Surrogate-model predictions

Task: estimate the ML-predicted r²SCAN+rVV10 result for trigonal Ag$_{2}$F(01$\bar{1}$1) grown on rhombohedral CdCl$_{2}$(0001) (remark: this method failed a lab check: work of separation).
Answer: work of separation (WoS) 0.4 J m⁻²

Task: estimate the ML-predicted r²SCAN+rVV10 result for cubic NdCd(100) grown on hexagonal Ta$_{3}$AlC$_{2}$(0001).
Answer: work of separation (WoS) 3.2 J m⁻²

Q: What does ML-predicted r²SCAN+rVV10 give for orthorhombic NiSi(111) grown on cubic TiW(110) [bcc (110)]?
A: The work of separation (WoS) is 4.4 J m⁻².

Q: What does ML-predicted r²SCAN+rVV10 give for I4/mmm WSi2(001) on Fd-3m Lu2Ti2O7(100) (remark: this method failed a lab check: work of separation)?
A: The work of separation (WoS) is 1.7 J m⁻².

Q: What does ML-predicted r²SCAN+rVV10 give for CuZn(110)/Sr-terminated SrVO$_{3}$(001) (cubic perovskite structure) (remark: this method has passed no lab check, and failed one on pairs that react)?
A: The interfacial cleavage energy is 1 J m⁻².

Task: estimate the ML-predicted r²SCAN+rVV10 result for hexagonal NbSi$_{2}$(10$\bar{1}$0) grown on tetragonal TaO$_{2}$(100).
Answer: work of separation (WoS) 1.7 J m⁻²

Q: What does ML-predicted r²SCAN+rVV10 give for Mo(110)/VSi-terminated V$_{3}$Si(001) (A15 structure) (remark: this method has passed no lab check, and failed one on pairs that react)?
A: The interfacial cleavage energy is 5.1 J m⁻².

Q: What does ML-predicted r²SCAN+rVV10 give for cubic V(111) grown on hexagonal TaS$_{2}$(0001)?
A: The work of separation (WoS) is 3.1 J m⁻².

Task: estimate the ML-predicted r²SCAN+rVV10 result for I4/mcm Mo5Si3(101) on P21212 Pd7Se4(010).
Answer: work of separation (WoS) 3.5 J m⁻²

Q: What does ML-predicted r²SCAN+rVV10 give for tetragonal In(001) grown on cubic MgSe(100) (remark: this method failed a lab check: work of separation)?
A: The work of separation (WoS) is 0.4 J m⁻².

Q: What does ML-predicted r²SCAN+rVV10 give for cubic Cr$_{3}$Si(110) grown on cubic ScNiSb(110) (remark: this method failed a lab check: work of separation)?
A: The work of separation (WoS) is 3.4 J m⁻².

Q: What does ML-predicted r²SCAN+rVV10 give for hexagonal Zr(10$\bar{1}$1) grown on orthorhombic Ag$_{3}$Sn(001)?
A: The work of separation (WoS) is 2.9 J m⁻².